Within ML-PBEsol, SiGe16Os3Rh12 in Im-3m is found to have a modulus of rigidity of 69 GPa.
Within ML-r2SCAN, orthorhombic Y2SnGe2 in Cmmm is found to have a modulus of rigidity of 30.6 GPa.